Output of a DFT surrogate for materials that may not exist

* Hf2O(AsO4)2 (Cmce), (100) surface: ML-r2SCAN+rVV10 ionization energy 8.0 eV
* K2Cu3GaSe4 (C222, orthorhombic), (011) face: ML-r²SCAN ionization energy 4.2 eV
* YHfO3 (Pnma, orthorhombic), (114) face: ML-r2SCAN+rVV10 ionization energy 3.4 eV
* NaSmTe2 (R-3m, rhombohedral), (10-14) face: ML-r2SCAN+rVV10 (remark: 4f levels left out) ionization energy 5.0 eV
* ZnIn2GeN4 (Pmn21, orthorhombic), (110) face: ML-r2SCAN+rVV10 ionization energy 5.4 eV
* ZnSnP2 (I-42d), (211) surface: ML-r²SCAN ionization energy 5.3 eV
* Ag2CaCl4 (Pbam, orthorhombic), (110) face: ML-r²SCAN ionization energy 6.7 eV
* CdFe2O4 (Fd-3m), (100) surface: ML-r²SCAN ionization energy 5.1 eV